{"formula": "CaFe2GeSi", "sg": "I4mm", "xc": "ML-DFT-HSE06", "estimated band gap [eV]": 0.00}
{"formula": "La2CuSe4", "sg": "P21/m", "xc": "ML-DFT-HSE06", "estimated band gap [eV]": 0.00}
{"formula": "Ac3Ni2GaO9", "sg": "P3m1", "xc": "ML-DFT-HSE06", "estimated band gap [eV]": 0.00}
{"formula": "ZrTa2Se6", "sg": "C2/m", "xc": "ML-DFT-HSE06", "estimated band gap [eV]": 0.00}
{"formula": "Rb6As2TeO3S4", "sg": "P21/m", "xc": "ML-DFT-HSE06", "estimated band gap [eV]": 3.24}
{"formula": "filled skutterudite ThFe4P12", "xc": "ML-DFT-HSE06", "estimated band gap [eV]": 1.08}
{"formula": "ScSi3SnAu4Se10", "sg": "C2/c", "xc": "ML-DFT-HSE06", "estimated band gap [eV]": 1.05}
{"formula": "Al3InB2Se9", "sg": "P1", "xc": "ML-DFT-HSE06", "estimated band gap [eV]": 2.69}
{"formula": "RbGdS2", "sg": "R-3m", "xc": "ML-HSEsol", "estimated band gap [eV]": 3.24}
{"formula": "Hg3Sc2S6", "sg": "R3", "xc": "ML-DFT-HSE06", "estimated band gap [eV]": 2.21}
{"formula": "SrBi2TiO6", "sg": "R3", "xc": "ML-evGW0", "estimated band gap [eV]": 4.43}
{"formula": "yttrium orthoarsenate (YAsO4)", "sg": "C2221", "xc": "ML-DFT-HSE06", "estimated band gap [eV]": 5.99}
{"formula": "GdZn3O4", "sg": "P-3m1", "xc": "ML-DFT-HSE06", "estimated band gap [eV]": 0.13}
{"formula": "MnPdTeO6", "sg": "P312", "xc": "ML-DD-RSH-CAM with spin-orbit coupling", "estimated band gap [eV]": 3.31}
{"formula": "Ca3Ce2SiN6", "sg": "C2/m", "xc": "ML-DFT-HSE06", "estimated band gap [eV]": 2.23}
{"formula": "Ag3SbTe2S2", "sg": "C2", "xc": "ML-DFT-HSE06", "estimated band gap [eV]": 0.87}
{"formula": "Hf2Ti9CuC4", "sg": "P2/m", "xc": "ML-DFT-HSE06", "estimated band gap [eV]": 0.00}
{"formula": "Na6AgCl8", "sg": "Fm-3m", "xc": "ML-DFT-HSE06", "estimated band gap [eV]": 0.27}
{"formula": "Cs2Gd2Be2Sn13O10F18", "sg": "P21/m", "xc": "ML-DFT-HSE06", "estimated band gap [eV]": 3.43}
{"formula": "SrLa3YbSnTe6", "sg": "C2", "xc": "ML-DFT-HSE06", "estimated band gap [eV]": 0.63}
{"formula": "TlBiP2Se6", "sg": "P21/c", "xc": "ML-DFT-HSE06", "estimated band gap [eV]": 1.94}
{"formula": "CsZn4P3", "sg": "R-3m", "xc": "ML-GW (G0W0 from r²SCAN)", "estimated band gap [eV]": 1.08}
{"formula": "La14RhAg13Sb13H", "sg": "P-6", "xc": "ML-HSEsol", "estimated band gap [eV]": 0.14}
{"formula": "Mg6Fe2Ni3NO14", "sg": "C2", "xc": "ML-DFT-HSE06", "estimated band gap [eV]": 1.70}